Surrogate-model predictions

Compound, Symmetry, System, Method, Remark, Result
TaN, P-6m2, "vacancy-mediated Bi diffusion, WC-type, on Ta's site, paired with a vacancy of Ta", ML-predicted r2SCAN, -, kinetic barrier to long-range diffusion 3.97 eV
β-Si3N4, -, one Hf atom in place of a host Si atom adjacent to Sn at a site normally held by Si, estimated HSE06, shallow levels aren't counted, E(0/-2) − E_VBM 3.99 eV